Calculated results with some random noise added

{"formula": "α-Al2O3", "sg": "R-3c", "case": "nitrogen–nitrogen defect pair (N_O–N_O)", "xc": "approximate HSE", "Eb (N_O (q = 0) + N_O (q = +1) -> (N_O–N_O) (q = +1), positive means attraction) [eV]": 2}
{"formula": "monoclinic HfO2", "case": "strontium–nitrogen defect pair (Sr_Hf–N_O)", "xc": "approximate HSE", "remark": "the host may rearrange around N_O–Sr_Hf(+4); N_O–Sr_Hf(+4) may not be converged", "transition level ε(4+/3+) measured from the VBM [eV]": 0.64}
{"formula": "monoclinic ZrO2", "sg": "P21/c", "case": "Ge on Zr's site next to Nb on Zr's site", "xc": "approximate HSE", "transition level ε(−/2−) measured from the VBM [eV]": 4.33}